Estimates for ideal, clean interfaces

TbHg(110)/WC(11$\bar{2}$0) interface by ML-estimated r2SCAN+rVV10 → work of separation 3.39 J m-2
IrO$_{2}$(110)/CuSbS$_{2}$(001) interface by ML-estimated r2SCAN+rVV10 (remark: this method failed a lab check: work of separation) → work of separation 1.38 J m-2
Ba$_{2}$SnO$_{4}$(001)/Co$_{3}$O$_{4}$(100) interface by ML-estimated r2SCAN+rVV10 → work of separation 1.75 J m-2
Mg(0001)/Y$_{2}$Si$_{2}$O$_{7}$(111) stack by ML-estimated r2SCAN+rVV10 (remark: this method failed a lab check: a work of adhesion's change between two substrates) → work of separation 0.68 J m-2